Machine-learning estimates, not calculations

We ran estimated HSE on Al on Si's site next to Ga on Si's site in diamond cubic Si (Fd-3m) and found that its Eb (positive if bound) for neutral defects is 0.6 eV.

We ran ML-predicted HSE on a nearest-neighbor Be_Si–N_O pair in α-quartz O2Si and found that its Eb (positive if bound) for EF at midgap is 0.71 eV.

We ran estimated HSE on interstitial C diffusion in MgO (doubly negative) and found that its migration barrier is 2.28 eV.

We ran surrogate HSE on a nearest-neighbor Li_Y–H_i pair in cubic O3Y2 (Ia-3, #206) and found that its Eb (positive if bound) for (Li_Y–H_i)^-1 formed from Li_Y^-2 + H_i^+1 is 1.27 eV.

We ran surrogate HSE on interstitial C next to interstitial F in zinc-blende GaAs (F-43m) and found that its Eb (positive if bound) for neutral defects is 1.23 eV.

We ran ML-HSE on Be on In's site next to Mn on In's site in bixbyite In2O3 (Ia-3) and found that its Eb (positive if bound) for (Be_In–Mn_In)^+2 formed from Be_In^+1 + Mn_In^+1 is 0.3 eV.

When Hf migration by the vacancy mechanism in AlN (P63mc) (wurtzite, on Al's site, paired with a vacancy of Al, charge -2) is calculated with ML-r²SCAN, the migration barrier is 2.74 eV.

When a nearest-neighbor Pt_Si–Te_Si pair in 3C-CSi is calculated with ML-estimated HSE, the Eb (positive if bound) for neutral defects is 2.83 eV.

We ran ML-predicted r²SCAN on interstitial Ta diffusion in TeZn (net charge 0) and found that its migration barrier is 1.08 eV.

When a nearest-neighbor As_W–Si_W pair in 2H-Se2W (P63/mmc, #194) is calculated with surrogate HSE, the Eb (positive if bound) for (As_W–Si_W)^-1 formed from As_W^-1 + Si_W^0 is 0.23 eV.

We ran surrogate HSE on a nearest-neighbor C_P–Nb_In pair in InP and found that its Eb (positive if bound) for EF at the CBM is 0.12 eV.

We ran estimated HSE on a nearest-neighbor Ba_Al–W_Al pair in corundum (Al2O3) and found that its Eb (positive if bound) for (Ba_Al–W_Al)^0 formed from Ba_Al^-1 + W_Al^+1 is 0.69 eV.

When a nearest-neighbor N_Ge–Cu_i pair in Ge is calculated with surrogate HSE, the Eb (positive if bound) for EF at midgap is 1.11 eV.

When Br on O's site next to interstitial N in hexagonal La2O3 (P-3m1) is calculated with ML-HSE (remark: shallow levels aren't counted), the transition level (+4/+5) below Ec is 4.97 eV.

When interstitial Pd diffusion in Ga2O3 (C2/m, #12) (β-phase, net charge 0) is calculated with ML-predicted r²SCAN, the migration barrier is 0.34 eV.

When a nearest-neighbor Li_Hf–Li_Hf pair in monoclinic HfO2 (P21/c, #14) is calculated with surrogate HSE (remark: shallow levels aren't counted), the transition level (-6/-4) above Ev is 2.72 eV.